1. ScCu2Ga–H-terminated diamond (111) interface: ML-r²SCAN interface energy 0.09 J m⁻²
2. rhombohedral ScInO3 (space group R-3, No. 148), holmium incorporated on the indium sublattice, in the growth that favours it most: ML-r2SCAN with HSE06 band edges (remark: further charges may be stable) formation energy (E_F = E_g/2) 0.28 eV
3. Ba(110) on LaScO3(100) (orthorhombic perovskite structure): ML-r2SCAN+rVV10 with HSE06 band edges electron injection barrier 1.26 eV
4. orthorhombic Rh2Ni2Ga3 (space group Cmcm, No. 63): ML-r²SCAN modulus of rigidity (G) 67 GPa